These calculated values have been blurred a little, so none is exact

wurtzite GaN (P63mc), interstitial N / approximate HSE06 / +3/+2 level below the conduction band minimum 3.29 eV